AlRh7 in Fm-3m by ML-r²SCAN -> ε_2^inter(1.5 eV) 40
SrHf4Zn5InRu5 in R3 by ML-r²SCAN -> ε_2^inter(2 eV) 21
NbNd3O7 in Amm2 by ML-r²SCAN -> average speed of sound 3.6 km s⁻¹
nordenskiöldine (B2CaO6Sn), interstitial H, under the most favorable growth conditions for the defect by ML-r2SCAN with HSE06 band edges (remark: further charges may be stable) -> formation energy (charge -1, Fermi level at VBM) 6.5 eV
AsEuGe in Imm2 by ML-r²SCAN -> elastic constant C33 99 GPa
CaIO3 in P21/c by ML-r²SCAN -> frequency of the uppermost LO branch as q → 0 756 cm^-1
Cl7INb3 in Pnma by ML-r2SCAN+rVV10 -> elastic constant C44 11 GPa
Ni3Pd2Ru in R3m by ML-r²SCAN -> absolute DOS spin polarization at E_F 17 %
MgNi6Zn6 in Immm by ML-r²SCAN -> elastic constant C33 230 GPa
Ag2BaGeMn2S7 in C2/c by ML-r2SCAN shifted to the HSE06 gap -> refractive index along the c axis at 589 nm 2.9
As2Te in C2 by ML-r2SCAN+rVV10 -> largest phonon band gap 17 cm^-1
Mg8SnBi2 in C2/m by ML-r²SCAN -> 633 nm reflectance 66 %